Values estimated by a neural network.

| compound | method | remark | n-type Schottky barrier [eV] |
|---|---|---|---|
| YZn(110)/PbCl2(001) stack, fit 2 | ML-r2SCAN+rVV10 with HSE06 band edges | this method failed a lab check | 0.63 |
| ScAl3(110)/LuVO4(100) stack | ML-r2SCAN+rVV10 with HSE06 band edges | this method failed a lab check | 0.37 |
| PdHg(111)/LaVO4(001) stack | ML-r2SCAN+rVV10 with HSE06 band edges | this method failed a lab check | 0.96 |
| Ru(10-10)/SiS2(110) stack, fit 3 | ML-r2SCAN+rVV10 with HSE06 band edges | this method failed a lab check | 1.61 |